| compound | symmetry | system | method | workfunction [eV] |
|---|---|---|---|---|
| HfGd₄Mo₃ | R-3m, rhombohedral | (11-20) facet | ML-r²SCAN | 3.23 |
| Ag3As2O7 | P21/c | (10-1) surface | ML-r²SCAN | 6.52 |
| Zr₂Mo | C2/m, monoclinic | (101) facet | ML-r²SCAN | 3.92 |
| Mn₃Ga₂PdAu₂ | P-1, triclinic | (010) facet | ML-r²SCAN | 4.48 |